Estimates, from a fitted model

Columns: ML-estimated E_g [eV]; ML-estimated heat of formation [eV/atom]; ML-estimated Debye characteristic temperature [K]; ML-estimated atomic volume [Å³ per atom]
FeCl1.8I1.2: 2.2 -0.75 149 28.6
Fe0.3Bi2.7ClO4: 2.2 -1.35 208 17.49
Ho2CoBiS6: 0.9 -1.36 254 21.3
Mg2GaAgS4: 3.2 -1.16 297 21.9
Li2.95Rh0.05Sb [P63/mmc, hexagonal]: 1.3 -0.67 348 19.15
YbIn(VO4)2: 3.4 -2.71 418 13.10
KCdI3: 3.1 -1.10 122 38.1
Li2ZrTeS6: 1.9 -1.07 286 20.9
CeLuSe2O: 1.6 -2.76 236 21.9
C16Mg12O2: 2.6 -0.19 631 11.69
BaS0.92Te0.08: 3.5 -2.37 233 33.2
Ti0.92V0.08O2: 3.0 -3.21 689 10.74
FeY(SO3)3: 3.3 -1.95 387 13.50
PbSe0.02S0.98: 0.42 -0.50 189 26.2
Cs2AgInBr3.23I2.77: 2.1 -1.24 120 37.9
CuNb2PS10: 1.5 -0.64 250 22.6
Fe0.05Cd0.95O2H0.24 [Pa-3]: 2.6 -0.91 303 12.57
EuGd1.9Yb0.1S4: 1.7 -2.37 265 23.4
Ta2Pd0.6Pt0.4S6: 0.74 -0.91 241 19.30
Ga5Ag4As3Se2S3: 1.3 -0.45 236 21.8
CsLi0.6Ce2Cu0.4Se4 [Cmcm, orthorhombic]: 1.9 -1.91 188 29.8
AgSn2PPd8S12: 1.1 -0.41 228 19.26
Pb2SeCl2.4I3.6: 1.8 -0.58 121 34.2
LuCo2O4: 1.8 -2.24 425 10.89
KSi2As3: 1.3 -0.36 236 25.6
Sm3Mg2Sb3O14: 4.5 -2.78 495 12.35
Rb6Cu12Ge4Se13: 1.6 -0.57 206 23.8
Ca0.97Pb0.03S: 4.2 -2.42 421 23.1
Ag0.75Rb0.25NO2: 3.0 -0.35 186 15.03
NaSn2BiO6: 3.1 -1.77 445 12.75
CuGa0.2In0.8Se2: 1.1 -0.53 228 23.8
Al0.35Ga0.65N: 4.1 -1.05 699 11.11